# Neural-network predictions for real and hypothetical materials (not simulated directly)

Crystal & Space group & Functional & Hole effective mass mh* [m₀] \\
\hline
CsAl(SO4)2 & P-3, No. 147 & ML-r²SCAN & 5 \\